Neural-network predictions for possibly hypothetical materials (not first-principles results).

According to ML-HSE06, a Pt atom occupying a Ni lattice site in monoclinic Mg5NiO6 [C2/m, monoclinic] (remark: further charges may be stable) has a transition level above valence band (+1/0) of 2.8 eV.